Values estimated by a neural network for known or invented materials.

Within ML-r2SCAN with HSE06 band edges, P on Zn's site in ZnSiP2 (I-42d) (remark: further charges may be stable) is found to have an acceptor level (−/0) above E_v of 1.57 eV.
AsBa2CdP (Cmc21, no. 36) was studied in ML-HSE06, where its ε_inf equals 8.7.
FeMo7S16 (P-6m2, no. 187) was studied in ML-r2SCAN+rVV10, where its estimated bandgap energy equals 0.00 eV.
Within ML-r2SCAN, amorphous Ta0.16Se0.79S0.05 (remark: a learned potential made the glass) is found to have a static dielectric constant ε_0 of 11.6.
VCrRuGa (F-43m) was studied in ML-r2SCAN, where its compression modulus equals 185 GPa.
Ba3Sc2F12 (P4/mbm) was studied in ML-r2SCAN, where its effective mass of holes equals 15.3 m₀.
Within ML-r2SCAN+rVV10, the V_Se^{0} defect in Bi4Se8Si (P-1, no. 2) (selenium chemical potential at its upper limit) is found to have a defect formation enthalpy ΔH_f of 1.43 eV.
Within ML-HSE06, AlO6ScY2 (P21/c, no. 14) (remark: without LO-TO splitting) is found to have a highest optical phonon frequency at Γ of 702 cm^-1.
BiF4 (I41/amd) was studied in ML-HSE06, where its estimated bandgap energy equals 0.20 eV.
Within ML-r2SCAN with HSE06's shift, amorphous Ga0.15Si0.51Te0.08Se0.26 (remark: a learned potential made the glass; this method failed a lab check) is found to have an estimated optical gap E_opt from Tauc extrapolation of 1.23 eV.
The (111) surface plane of AgTa (Pm-3m, no. 221) was studied in ML-r2SCAN, where its γ_surf equals 1.90 J/m2.
Y2AgAlS5 (Cmc21) was studied in ML-r2SCAN, where its static k value equals 17.1.
Within ML-r2SCAN, the (210) surface plane of Ca6Cu2Ir3Mg7Si3 (Pnma, no. 62) is found to have an E_ad of O using r²SCAN of -2.21 eV.
Within ML-r2SCAN+rVV10, C12H12I4N2Al2U (P-1) is found to have an effective mass of holes of 12.3 m₀.
Within ML-r2SCAN+U, CdCoCsF6Li (P3m1, no. 156) is found to have a conduction-band effective mass of 0.62 m₀.
AlBeLi2NaO8Ti2 (P-1, no. 2) was studied in ML-r2SCAN, where its static k value equals 14.5.